Crystal & Space group & Case & Functional & Remark & Result \\
\hline
Sn (100) on Sr2TiO4 (001) & - & - & ML-r²SCAN+rVV10 with HSE06 band edges & - & barrier height Φ_Bn 0.3 eV \\
Sb(0001) on ReB2(11−20) (rhenium diboride structure) & - & - & ML-r²SCAN+rVV10 & this method failed a lab check & ideal work of separation 1.8 J m⁻² \\
Ag1 Ba1 Ge2 In1 & I-4m2, no. 119 & - & ML-r²SCAN & - & formation enthalpy -0.4 eV/atom \\
ScGa3N4 & Cm & Sc migration by the vacancy mechanism, charge: 3, path: the easiest & ML-HSE06 on a learned potential's paths & - & migration energy ΔE_m 1.2 eV \\
Tm3Au4N & P-6m2 & (10-15) surface & ML-r²SCAN & - & E_surf 1.1 J m⁻² \\
Si0.64Ca0.28Mg0.08OxNy glass (N/(N+O) = 0.47) & - & - & ML-r²SCAN+rVV10 & a learned potential made the glass & mass density ρ_m 2.9 g cm⁻³ \\
Nb4N5 in contact with N-terminated diamond (100) & - & - & ML-r²SCAN & - & areal energy density of the interface 3.0 J m⁻² \\
MnCu2Be3 & Pnma & (100) surface & ML-r²SCAN & - & work function φ 4.7 eV \\